Surrogate-model predictions

[surrogate r2SCAN+rVV10] Fddd TiSi₂(010) deposited on R3̄m Sb₂Te₃(0001) (remark: this method failed a lab check: work of separation): ideal work of separation = 0.88 J/m^2
[surrogate r2SCAN+rVV10] C2/m Nb₂Se(100) deposited on P3̄1m CdAs₂O₆(101̄1) (remark: this method failed a lab check: work of separation): ideal work of separation = 2.32 J/m^2
[surrogate r2SCAN+rVV10] P2₁/m ZrTe₃(101̄) deposited on Pn3̄m SiC₂N₄(110) (remark: this method failed a lab check: work of separation): ideal work of separation = 0.31 J/m^2
[surrogate r2SCAN+rVV10] P63/mmc MoS2(0001) on Fdd2 PdF4(010): ideal work of separation = 0.51 J/m^2